Output of a DFT surrogate for known or invented materials (not simulated directly).

1. AgNO3 (R-3c, no. 167): ML-r²SCAN hole mass (along c) 5.2 m_e
2. Fe2ScSi (I4/mmm, no. 139): ML-r²SCAN largest atomic moment 2.41 μB
3. MgFr2H3 (Cmce, no. 64): ML-r²SCAN shifted to the HSE06 gap estimated onset above band gap 0.179 eV
4. ZrSi22 (Fd-3m, no. 227): ML-r²SCAN interband ε2 (5 eV) 14.8
5. La3Y2ScTe6 (C2/m): ML-r²SCAN+rVV10 colour CIELAB (L*) 51.7
6. Sb2TeSe2 (R3m): ML-r²SCAN with spin–orbit coupling valence spin splitting coefficient α 0.8099 eV Å
7. TiTa3B8 (P6/mmm, no. 191): ML-r²SCAN elastic constant (C12) 119 GPa
8. WPd2VAl2 (P2/c, no. 13): ML-r²SCAN wavelength (dip in reflectance) 506 nm